# Values estimated by a neural network for possibly hypothetical materials

With ML-r²SCAN, we obtain for a CaZr<sub>3</sub>VZn<sub>11</sub>Ag<sub>2</sub>(101) slab [Cmcm, no. 63] a surface formation energy of 1.42 J/m^2.
With ML-r²SCAN, we obtain for a Hf<sub>2</sub>V<sub>3</sub>Re(0001) slab [P6<sub>3</sub>/mmc, no. 194] a surface formation energy of 2.79 J/m^2.
With ML-r²SCAN, we obtain for the (112) surface of La8MgAl2 [Immm] a surface formation energy of 0.83 J/m^2.
With ML-r²SCAN, we obtain for the (10-11) surface of La3Rh7B2 [R-3m] a surface formation energy of 1.64 J/m^2.
Calculations on a PtRuSb<sub>8</sub>F<sub>24</sub>(01-15) slab [R3m, no. 160] with ML-r2SCAN+rVV10 yield a surface formation energy of 0.29 J/m^2.
With ML-r²SCAN, we obtain for a Ta<sub>3</sub>B(100) slab [P4<sub>2</sub>/n, no. 86] a surface formation energy of 3.17 J/m^2.
With ML-r²SCAN, we obtain for a Ba<sub>2</sub>NiAu<sub>2</sub>(010) slab [Pbcm, no. 57] a surface formation energy of 0.54 J/m^2.
With ML-r²SCAN, we obtain for a Zr<sub>3</sub>P(310) slab [P4<sub>2</sub>/n, no. 86] a surface formation energy of 1.94 J/m^2.
With ML-r2SCAN+rVV10, we obtain for a ZnSrO<sub>2</sub>(121) slab [Ibam, no. 72] a surface formation energy of 1.14 J/m^2.
Calculations on a Sc<sub>2</sub>Ir<sub>3</sub>Sn<sub>2</sub>(11-20) slab [R3m, no. 160] with ML-r²SCAN yield a surface formation energy of 1.56 J/m^2.
Calculations on an ordered Ga<sub>0.4</sub>Al<sub>0.6</sub>(01-15) slab [R-3m, no. 166] with ML-GGA-PBEsol yield a surface formation energy of 0.75 J/m^2.
Calculations on a Pd<sub>2</sub>RuIr(110) slab [Fm-3m, no. 225] with ML-GGA-PBEsol yield a surface formation energy of 2.22 J/m^2.
Calculations on an Y<sub>4</sub>Mg<sub>3</sub>Si<sub>2</sub>(001) slab [P2/m, no. 10] with ML-r²SCAN yield a surface formation energy of 0.94 J/m^2.
Calculations on a BaScSi(001) slab [P4/nmm, no. 129] with ML-r2SCAN+rVV10 yield a surface formation energy of 0.30 J/m^2.
With ML-GGA-PBEsol, we obtain for the (001) surface of YW7N12 [Cm] a surface formation energy of 1.68 J/m^2.
Calculations on a Zn<sub>13</sub>Co<sub>8</sub>Si<sub>9</sub>(011) slab [Pmma, no. 51] with ML-r²SCAN yield a surface formation energy of 1.38 J/m^2.
Calculations on the (010) surface of Ge2Se3S [P2] with ML-r2SCAN+rVV10 yield a surface formation energy of 0.30 J/m^2.
With ML-r2SCAN+rVV10, we obtain for the (20-1) face of rubidium tungstate (Rb<sub>2</sub>WO<sub>4</sub>) [C2/m, no. 12] a surface formation energy of 0.32 J/m^2.
Calculations on a NbRhGa<sub>2</sub>(001) slab [P4/mmm, no. 123] with ML-r²SCAN yield a surface formation energy of 1.71 J/m^2.
With ML-r2SCAN+rVV10, we obtain for the (0001) surface of Ta9As4B6 [R-3m] a surface formation energy of 1.64 J/m^2.
Calculations on a CaTa<sub>4</sub>S<sub>6</sub>(001) slab [Cmcm, no. 63] with ML-r²SCAN yield a surface formation energy of 0.77 J/m^2.
With ML-r²SCAN, we obtain for the (010) surface of CaNiV2 [Cmmm] a surface formation energy of 0.72 J/m^2.
Calculations on a Sc<sub>2</sub>Hf<sub>2</sub>ZrC<sub>5</sub>(112) slab [I4/mmm, no. 139] with ML-r²SCAN yield a surface formation energy of 1.93 J/m^2.
Calculations on the (02-21) surface of BiNbO4 [P32] with ML-r²SCAN yield a surface formation energy of 0.68 J/m^2.